# Estimates from a network trained on simulations for possibly hypothetical materials

Hf3ThO8 (Pnnn) by ML-DFT (r2SCAN) → ε$_{s}$ 29.8